Ba2CaMn2HgTe6 (space group P2_1/m) | ML-r2SCAN+rVV10 and r2SCAN | stiffness matrix element C33 50 GPa
MnNaO2 (space group Cmmm) | ML-DFT-r2SCAN | stiffness matrix element C33 238 GPa
Sc2CuZn (space group P4/mmm) | ML-DFT-r2SCAN | stiffness matrix element C33 128 GPa
Y2RhPb8 (space group P4/mmm) | ML-DFT-r2SCAN | stiffness matrix element C33 89 GPa